Estimates for ideal, clean interfaces

{"compound": "tetragonal InBi(001) deposited on cubic MgTe₂(100)", "method": "surrogate r2SCAN+rVV10", "remark": "this method failed a lab check: work of separation", "work of separation [J/m²]": 0.45}
{"compound": "Pd(001) coating on TaN(110) (rock salt type)", "method": "surrogate r2SCAN+rVV10", "remark": "this method has passed no lab check, and failed one on pairs that react", "work of separation [J/m²]": 4.06}